Estimated by a model fitted to DFT

- t-ZrO2(001) on a KNbO3(100) substrate: estimated r2SCAN+rVV10 work of separation 0.7 J/m2
- ScNiSb(110) on a BaF2(110) substrate: estimated r2SCAN+rVV10 work of separation 1 J/m2
- Na(110) on an ErAs(100) substrate: estimated r2SCAN+rVV10 work of separation 0.7 J/m2
- tetragonal YSi2(001) on a CoB(110) substrate: estimated r2SCAN+rVV10 work of separation 3.6 J/m2
- LaSb(100) on a Li(110) substrate: estimated r2SCAN+rVV10 work of separation 1.1 J/m2
- Ca(001)/Sr-ended SrHfO3(101) (orthorhombic perovskite type): estimated r2SCAN+rVV10 (remark: this method failed a lab check: a work of adhesion's change between two substrates) work of separation 0.7 J/m2
- α-W(111) on a ZrB2(10-11) substrate: estimated r2SCAN+rVV10 work of separation 3.9 J/m2
- Fd-3m LiZn(110) on R-3m PdCoO2(01-12): estimated r2SCAN+rVV10 work of separation 2.7 J/m2
- Fm-3m NiSi2(110) on F-43m ScNiBi(110): estimated r2SCAN+rVV10 (remark: this method failed a lab check: work of separation) work of separation 2 J/m2
- ScSb(100) on a TbAs(100) substrate: estimated r2SCAN+rVV10 work of separation 1.4 J/m2
- NdOCl(001) on a NaBiO3(0001) substrate: estimated r2SCAN+rVV10 work of separation 0.3 J/m2
- Pt(001) on MgO(001) (rock salt structure): estimated r2SCAN+rVV10 (remark: this method failed a lab check: a work of adhesion's change between two substrates) work of separation 1.1 J/m2
- HoHg(100) on a Zr3GeO8(101) substrate: estimated r2SCAN+rVV10 (remark: this method failed a lab check: work of separation) work of separation 2.8 J/m2
- MgB2(10-11) on a TlBiTe2(10-14) substrate: estimated r2SCAN+rVV10 (remark: this method failed a lab check: work of separation) work of separation 1.2 J/m2
- rhombohedral MoS2(0001) on a SrCl2(111) substrate: estimated r2SCAN+rVV10 work of separation 0.2 J/m2
- Pbam Ru5Si3(110) on P63/mmc Tm(0001): estimated r2SCAN+rVV10 work of separation 4.3 J/m2
- Cmcm YSi(111) on Pnma PtGe(011): estimated r2SCAN+rVV10 work of separation 2 J/m2
- Ba4Ta2O9(10-10) on a CuInO2(11-20) substrate: estimated r2SCAN+rVV10 work of separation 0.8 J/m2
- Nb3Si(100) on a tetragonal MoO2(100) substrate: estimated r2SCAN+rVV10 work of separation 3 J/m2
- TaS3(10-2) on a PrH2(111) substrate: estimated r2SCAN+rVV10 work of separation 1.3 J/m2
- C2/m NbAs2(001) on C2/m Ni3Sn4(100): estimated r2SCAN+rVV10 work of separation 2.7 J/m2
- Fm-3m Cu(111) on Fm-3m K2PdCl6(111): estimated r2SCAN+rVV10 (remark: this method failed a lab check: work of separation) work of separation 1.3 J/m2
- YGe3(010) on a Sr2Nb5O9(001) substrate: estimated r2SCAN+rVV10 work of separation 1.8 J/m2
- P-3m1 CaZn2P2(10-11) on R-3m RbNdSe2(10-14): estimated r2SCAN+rVV10 work of separation 0.5 J/m2
- ZrGeO4(001) on a MgO(100) substrate: estimated r2SCAN+rVV10 work of separation 0.7 J/m2
- P-3m1 PtTe2(0001) on I4/mmm Mn2Au(001): estimated r2SCAN+rVV10 work of separation 1.6 J/m2
- Pt3Si(11-1) on a SiGe(110) substrate: estimated r2SCAN+rVV10 (remark: this method failed a lab check: work of separation) work of separation 2.9 J/m2
- Fm-3m YH2(111) on Im-3m Mo(111): estimated r2SCAN+rVV10 work of separation 2.3 J/m2
- Ag3Sn(001) on a PrMg(100) substrate: estimated r2SCAN+rVV10 work of separation 2.1 J/m2
- InTe(111) on a BaAgP(0001) substrate: estimated r2SCAN+rVV10 (remark: this method failed a lab check: work of separation) work of separation 0.9 J/m2
- MoP(10-11) on a La2BiO2(101) substrate: estimated r2SCAN+rVV10 work of separation 1.7 J/m2
- Li2S(110) on a CaZrO3(100) substrate: estimated r2SCAN+rVV10 work of separation 1.3 J/m2